{"compound": "ErAsO4", "space_group": "I41/amd", "system": "(103) surface", "method": "ML-DFT (r2SCAN)", "surface energy [J/m2]": 1.03}
{"compound": "V₅SbSe₃", "space_group": "Cm", "method": "ML-r²SCAN+rVV10", "shear modulus [GPa]": 49.0}
{"compound": "Co2MnV3(PO4)6", "space_group": "P1", "method": "ML-r²SCAN+U", "mean electron mass [m_e]": 17.8}
{"compound": "BaCaPdGa", "space_group": "R3m", "method": "ML-DFT (r2SCAN)", "remark": "without LO-TO splitting", "top optical phonon [cm-1]": 198}